According to ML-DFT (r2SCAN), Cu₃HgO₄ (space group No. 31) (remark: without LO-TO splitting) has a top optical phonon of 583 cm⁻¹.
According to ML-r2SCAN+rVV10, AgSb₂Se₄ (space group No. 2) (remark: without LO-TO splitting) has a top optical phonon of 215 cm⁻¹.
At the ML-r2SCAN+U level, LiAc3Cr2O9 (space group C2) (remark: without LO-TO splitting) shows a top optical phonon of 744 cm⁻¹.
According to ML-DFT (r2SCAN), Sr5Hg10Te3O12 (space group I-4m2) (remark: without LO-TO splitting) has a top optical phonon of 597 cm⁻¹.